Learned estimates of DFT results for known or invented materials:

formula; symmetry; case; functional; remark; result
amorphous La63Hf20Zr11Si6 oxide; -; -; ML-r2SCAN+rVV10; a learned potential made the glass; formation energy -3.71 eV/atom
Ca₂LaNbO₆; No. 14; -; ML-r2SCAN; -; electron effective mass 1.31 electron masses
Fm-3m MgSe(100) on R-3m RbDyO2(10-14); -; -; ML-r2SCAN+rVV10 with HSE06 band edges; 4f levels left out; valence offset (film less substrate) 1.42 eV
tetragonal AlGaAs₂(100) [zincblende (110)] with a cubic ZrRu(110) overlayer; -; -; ML-r2SCAN+rVV10; this method failed a lab check; work of separation 2.65 J/m²
TaMoN on 6H-SiC(000-1); -; -; ML-r2SCAN; -; interface energy 0.27 J/m²
junction between K₀.₅Ag₀.₅NbO₃ and LaGaO₃, pseudomorphic on PbTiO₃(001); -; -; an ML model of a dielectric-dependent hybrid + spin-orbit coupling; this method failed a lab check; electron barrier from the first layer into the second 2.55 eV
Ba₁₀MnIr₄Se₂₀; No. 139; neutral selenium vacancy (V_{Se}), Se-rich; ML-r2SCAN; -; formation energy 0.89 eV
NaMgSb; No. 129; at 300 K; ML-r2SCAN+rVV10; -; isotopically pure lattice thermal conductivity 2.53 W/(m K)
4H-SiC channel with a Sn₀.₆Hf₀.₄O₁.₂₂N₀.₅₂ dielectric; -; -; ML-r2SCAN with hybrid band edges; "a learned potential made the glass; this method failed a lab check"; electron barrier -1.17 eV
Y₂TiPt₃(110); No. 123; -; ML-PBEsol; -; surface energy 1.22 J/m²
Ti₄WIn₃; No. 123; -; ML-r2SCAN; -; formation energy -0.19 eV per atom
amorphous Al₀.₅₂La₀.₄₁Zr₀.₀₇O₁.₅₃₅; -; -; ML-r2SCAN+rVV10; a learned potential made the glass; formation energy -3.50 eV/atom